Read every value below as a machine-learned estimate of what the stated method would give, not as a calculation or measurement. Some random noise has been added.

ML-predicted r2SCAN segregation energy (final minus initial energy as the dopant leaves the semiconductor interior for the best interface site) for the Ru interstitial at the interface between Y3Si5 (AlB2 type with ordered vacancies) and Ge(001) (remark: an idealized interface): -3.86 eV.
For the pair binding strength (energy by which the neutral pair lies below its separate neutral constituents) for the nearest-neighbour pair of an extra Ag atom between lattice sites and a substitutional S atom in Ge, the ML-predicted HSE06 value is 1.01 eV.
The ML-predicted HSE06 number for the defect-defect binding energy of an extra Mn atom between lattice sites directly beside the Au interstitial in Y2O3 (Ia-3) (remark: all defects neutral) is 3.4 eV.
For the relaxed separation energy per unit area for the Sn(100)/Sc-ended ScB2(0001) (aluminium diboride structure) boundary decorated with an amount of Cl equivalent to 0.42 ML (remark: not checked against measurements), the ML-predicted r2SCAN value is about 0.6 J/m².
The ML-predicted HSE06 value of the defect binding energy (pair and separate parts all uncharged, positive means bound) for a complex of an extra vanadium atom between lattice sites and Sc at an interstitial site at nearest-neighbour separation in SiC (P63mc) is 1.8 eV.
According to ML-predicted r2SCAN, the segregation energy (best interface site versus semiconductor bulk, negative values favour pile-up) for interstitial Ta in the interfacial region of Sc2Pt (relaxed from COD 2106085)/Si(001) (remark: an idealized interface) equals -2.3 eV.
Density functional theory with ML-predicted HSE06 puts the neutral binding energy (referenced to the two isolated neutral defects, positive if pairing is favoured) for the F interstitial in the first coordination shell of one Sb atom in place of a host As atom in zinc-blende AlAs at about 0.4 eV.
Estimated binding energy of the added interstitial for a single Bi2V defect in germanium with one Nb atom in an interstitial position attached (remark: all defects neutral) (ML-predicted HSE06): 2.00 eV.
